Predictions of a model fitted to DFT for real and hypothetical materials.

We ran ML-r2SCAN+rVV10 on the Ti(10-11)/1L-Sb2Te3 contact and found that its unrelaxed W_sep is 4.44 J/m^2.
We ran ML-r2SCAN+rVV10 on the Zn(0001)/1L-HfSe2 contact and found that its unrelaxed W_sep is 0.49 J/m^2.
We ran ML-r2SCAN+rVV10 on monolayer PtS2 on HfTe2 and found that its unrelaxed W_sep is 0.24 J/m^2.
We ran ML-r2SCAN+rVV10 on the ZrC(100)/1L-GaSe contact and found that its unrelaxed W_sep is 0.48 J/m^2.
When the Nb(110)/1L-arsenene contact is calculated with ML-r2SCAN+rVV10, the unrelaxed W_sep is 2.81 J/m^2.
We ran ML-r2SCAN+rVV10 on the Sb(01-12)/1L-SnSe2 contact and found that its unrelaxed W_sep is 0.38 J/m^2.
We ran ML-r2SCAN+rVV10 on monolayer MoSi2N4 on Bi(01-12) and found that its unrelaxed W_sep is 0.29 J/m^2.